{"formula": "NiAl(110) on a corundum-type Al2O3(11−20) substrate", "xc": "ML-r2SCAN+rVV10 with HSE06 band edges", "electron barrier [eV]": 3.25}
{"formula": "Ti3NbAl2", "sg": "P-3m1", "case": "(11-20) surface", "xc": "ML-DFT-PBEsol", "surface energy [J/m2]": 2.21}
{"formula": "Mg/6H-SiC(000-1)", "xc": "ML-r2SCAN with HSE06 band edges", "remark": "this method failed a lab check", "electron barrier [eV]": 1.07}
{"formula": "SrGa4O7", "sg": "Pmn21", "case": "(111) face", "xc": "ML-DFT-r2SCAN", "ionization energy [eV]": 6.11}
{"formula": "ScPd6Au", "sg": "P312", "xc": "ML-DFT-r2SCAN", "plasma frequency [eV]": 4.08}
{"formula": "Li4Ag5CuZn4Ga10S24", "sg": "P1", "xc": "ML-DFT-r2SCAN", "electronic permittivity by r2SCAN": 5.62}
{"formula": "Cs3MgSbTe4", "sg": "P213", "xc": "ML-r2SCAN and r2SCAN+rVV10", "static dielectric constant": 8.4}
{"formula": "Ni2CoS6", "sg": "Pbca", "xc": "ML-DFT-r2SCAN", "remark": "without LO-TO splitting", "highest zone-center phonon frequency [cm-1]": 443}
{"formula": "Ti4CoNi", "sg": "Pca21", "xc": "ML-DFT-r2SCAN", "shear modulus [GPa]": 43.3}
{"formula": "Ni3Sn4(20-1) [C2/m]/Hf2N2S(0001) [P-3m1] stack", "xc": "ML-r2SCAN+rVV10 with HSE06 band edges", "remark": "this method failed a lab check", "electron barrier [eV]": 0.10}
{"formula": "CdSiSe2S", "sg": "C2221", "xc": "ML-DFT-r2SCAN", "static dielectric constant": 8.6}
{"formula": "interface of MgZnO (Mg fraction 0.125) with GaN, strained to GaN (10−10)", "xc": "ML-HSE06 + SOC", "remark": "this method failed a lab check", "hole barrier from the first layer into the second [eV]": -0.04}
{"formula": "Zr3Ga12Ni4B9Ru8", "sg": "P42/mmc", "xc": "ML-DFT-r2SCAN", "formation energy [eV/atom]": -0.47}
{"formula": "LaZn2O2(AsO4)", "sg": "Pmm2", "xc": "ML-r2SCAN+rVV10", "mean electron effective mass [m_e]": 0.42}
{"formula": "YAl3N4", "sg": "Amm2", "case": "Mg on Al's site", "xc": "an ML model of the study of a defect (r2SCAN, against HSE06's band edges)", "remark": "further charges may be stable", "defect's formation energy in mid-gap, under the growth that favours it [eV]": 0.24}
{"formula": "P6/mmm NbAu2(10-10) on P3121 GaAsO4(0001), fit 2", "xc": "ML-r2SCAN+rVV10 with HSE06 band edges", "remark": "this method failed a lab check", "electron barrier [eV]": 0.57}
{"formula": "Ca3Zr2O5(OH)4", "sg": "P31m", "xc": "ML-r2SCAN+rVV10", "hole mass [m_e]": 3.20}
{"formula": "Sc2Si2O7(010) [C2/m] deposited on Ba5Ta4O15(0001) [P-3m1]", "xc": "ML-r2SCAN+rVV10 with HSE06 band edges", "valence offset (film less substrate) [eV]": 0.27}
{"formula": "FePO3", "sg": "R-3", "xc": "ML-r2SCAN+U+rVV10", "formation energy [eV/atom]": -2.00}
{"formula": "monolayer HfS2 on Mg(0001)", "xc": "ML-r2SCAN+rVV10 with HSE06 band edges", "remark": "this method failed a lab check", "electron barrier [eV]": 0.26}
{"formula": "CaGe2 on CdSe(0001)", "xc": "ML-DFT-r2SCAN", "interface energy [J/m²]": -1.59}
{"formula": "InSn3HgGe4Ir3", "sg": "P-3c1", "xc": "ML-r2SCAN, quasi-harmonic to first order", "mean linear thermal expansion at 300 K by r2SCAN [10⁻⁶/K]": 11.8}
{"formula": "ScSiTe3", "sg": "C2/m", "xc": "ML-r2SCAN and r2SCAN+rVV10", "static dielectric constant": 13.3}
{"formula": "Tm6IO12", "sg": "R-3", "xc": "ML-r2SCAN+U", "mean electron effective mass [m_e]": 2.36}
{"formula": "Ca4Y3ScSe8", "sg": "R3", "xc": "ML-DFT-HSE06", "estimated band gap [eV]": 0.00}
{"formula": "CuZnTaTe4", "sg": "I222", "xc": "ML-r2SCAN+rVV10", "estimated band gap [eV]": 0.90}
{"formula": "amorphous 37.5Al2O3-36.8SnO2-9.6Ta2O5-16.2PbO (mol%)", "xc": "ML-DFT-r2SCAN", "remark": "a learned potential made the glass", "static dielectric constant": 12.9}
{"formula": "a-Sb18S52Si30", "xc": "ML-r2SCAN with HSE06's shift", "remark": "a learned potential made the glass; this method failed a lab check", "estimated Tauc gap [eV]": 1.80}
{"formula": "K3Sr2Cu2Bi3F20", "sg": "I41/amd", "case": "(101) surface", "xc": "ML-DFT-r2SCAN", "ionization energy [eV]": 6.42}
{"formula": "a-Zr0.96Al0.04O0.969N0.674", "xc": "ML-r2SCAN+rVV10", "remark": "a learned potential made the glass", "Young's modulus [GPa]": 151}
{"formula": "TlRbCl4 bilayer", "xc": "ML-r2SCAN+rVV10", "remark": "this method failed a lab check", "work of separation [J/m²]": 0.251}
{"formula": "SrAg11In", "sg": "C2/m", "xc": "ML-DFT-r2SCAN", "plasma frequency [eV]": 5.42}